Estimates, from a fitted model

# ML-estimated Debye θ [kelvins]; ML-estimated highest phonon frequency [cm⁻¹]; ML-estimated room-temperature thermal conductivity [W/(m K)]
In0.1Ti0.9 (P63/mmc, No. 194) 370 278 5.6
NbBSeV 480 620 24.1
WInS4Br 170 469 1.25
Cu3In (P63/mmc, No. 194) 270 222 106
O0.61Ni0.46I0.837Br0.093 170 626 1.61
Cs3Br2F9 140 526 0.59
CuV2N (P63/mmc, No. 194) 480 617 20.4
Os2Tm 270 265 10.7